Properties predicted by machine learning for real and hypothetical materials:

Ga₂PbO₄ [Pnma], temperature: 300 K by ML-r²SCAN => κL (isotopically pure) 2.6 W/mK
W₂GaLiO₈ [P2/c], temperature: 300 K by ML-r²SCAN => κL (isotopically pure) 3 W/mK
PtNiZnSrO₄ [P2₁], temperature: 300 K by ML-r²SCAN => κL (isotopically pure) 3 W/mK
TlLuS₃ [Pnma], temperature: 300 K by ML-r²SCAN => κL (isotopically pure) 1.1 W/mK
SrPdIrO6 [P-31c], at 300 K by ML-r²SCAN => κL (isotopically pure) 8 W/mK
Sr₂Al₂SnSi₆O₁₈(OH)₂·2H₂O [P2₁/c] by ML-r²SCAN => isotopically pure average lattice thermal conductivity at 300 K (r2SCAN, BTE) 2.2 W/mK
Cs2ZrF6 [Immm], at 300 K by ML-r²SCAN => κL (isotopically pure) 0.8 W/mK
Li₂CrO₄·2H₂O [P2₁2₁2₁], temperature: 300 K by ML-r²SCAN => κL (isotopically pure) 1.7 W/mK
Al2SiTe [I-42d], temperature: 300 by ML-r²SCAN => isotopically pure average lattice thermal conductivity at 300 K (r2SCAN, BTE) 18 W/mK
TiPb2Se3O3 [P21] by ML-r²SCAN => isotopically pure average lattice thermal conductivity at 300 K (r2SCAN, BTE) 0.9 W/mK
Ta₆ScYN₁₂ [Cm], temperature: 300 by ML-r²SCAN+rVV10 => isotopically pure average lattice thermal conductivity at 300 K (r2SCAN, BTE) 5 W/mK
Mg₂Si₃Ni₃Ge₂O₁₆ [C2/m], temperature: 300 K by ML-r²SCAN+U => κL (isotopically pure) 8 W/mK